Within ML-r²SCAN+U+rVV10 and HSE06, Fe2AuOF7 (space group Cmce, orthorhombic) is found to have a highest infrared intensity among the vibrational modes of 1019 km/mol. KSb(AsO4)2 (space group R-3, rhombohedral) was studied in ML-r²SCAN, where its highest infrared intensity among the vibrational modes equals 2857 km/mol. Sr4As2O (space group I4/mmm, tetragonal) was studied in ML-r²SCAN+rVV10 and r²SCAN, where its highest infrared intensity among the vibrational modes equals 1181 km/mol. BaMgGa2F10 (space group P2_1/c, monoclinic) was studied in ML-r²SCAN, where its highest infrared intensity among the vibrational modes equals 369 km/mol. Within ML-r²SCAN+rVV10 and r²SCAN, AgCa2InS4 (space group I-42m, tetragonal) is found to have a highest infrared intensity among the vibrational modes of 810 km/mol. Sr16SmTlSi7Mo3O40 (space group P4/nnc, tetragonal) was studied in ML-r²SCAN, where its highest infrared intensity among the vibrational modes equals 5699 km/mol. Ag2HgI4 (space group I-42m, tetragonal) was studied in ML-r²SCAN+rVV10 and r²SCAN, where its highest infrared intensity among the vibrational modes equals 131 km/mol. Within ML-r²SCAN, Na2AlSO4F3 (space group P-1) is found to have a highest infrared intensity among the vibrational modes of 708 km/mol. Within ML-r²SCAN+rVV10 and r²SCAN, CsLiS (space group P4/nmm) is found to have a highest infrared intensity among the vibrational modes of 489 km/mol. Sr4Al6S13 (space group Iba2) was studied in ML-r²SCAN, where its highest infrared intensity among the vibrational modes equals 1248 km/mol. Within ML-PBEsol+U, Na2Zn5Pb4O14 (space group P-1, triclinic) is found to have a highest infrared intensity among the vibrational modes of 1982 km/mol. Within ML-r²SCAN, ScAl3CuTeS4 (space group P-1, triclinic) is found to have a highest infrared intensity among the vibrational modes of 881 km/mol.